Approximate values: calculated results with some random noise added.

If approximate DFT (r2SCAN) is used for V_Zn-mediated Al_Zn diffusion in OZn (q=-1), the resulting upper bound on the 3D migration barrier is 2.11 eV.
If approximate DFT (r2SCAN) is used for the interface between Pb3Nb and Al2O3 (remark: a learned potential made the glass), the resulting W_sep (unrelaxed) is about 0.60 J m-2.
With approximate r²SCAN+rVV10 with HSE06 band edges, the VBM of Bi2Se3 relative to MoSeTe for MoSeTe on Bi2Se3 (remark: unreliable, as it has next to no gap; this method failed a lab check: barrier for holes) is about -1.37 eV.
The approximate hybrid DFT (HSE06) number for the pair binding energy (energy released on pairing) for neutral defects of a complex of a nitrogen atom occupying an oxygen lattice site and a fluorine atom occupying an oxygen lattice site in OZn is 1.6 eV.
Entry for Sb_Si at the a-Co0.50Si0.50/Si contact (plane 2, site 1, 4 Si neighbours, sample 2): approximate HSE06 (VASP, unrelaxed) change in electron Schottky barrier height = -0.63 eV.
The approximate DFT (r2SCAN) data give the upper bound on the 3D migration barrier for diffusion of interstitial ruthenium in corundum Al2O3 (q=+1, unpaired electrons: 1) as 2.82 eV.
Approximate hybrid DFT (HSE06) | substitutional Sb on the Si site at the GaP/Si(001) interface (1.69×10¹⁴ per cm²) | energy of segregation from the silicon interior to the interface | about -0.01 eV
What does approximate hybrid DFT (HSE06) give for the pair binding energy (energy released on pairing) for neutral defects of a complex of a scandium atom occupying a gallium lattice site and an aluminum atom occupying a gallium lattice site in GaN? 0.2 eV.
Going by approximate r²SCAN+rVV10 with HSE06 band edges, the CBM of SrO2 relative to BaHCl for I4/mmm SrO2(001) on P4/nmm BaHCl(001) should be 0.44 eV.
For a complex of a boron atom occupying a gallium lattice site and an arsenic atom occupying a nitrogen lattice site in GaN (remark: As_N–B_Ga(+4) may not be converged), the metastable E(+4/+3) - E_VBM expected from approximate hybrid DFT (HSE06) is about 0.00 eV.
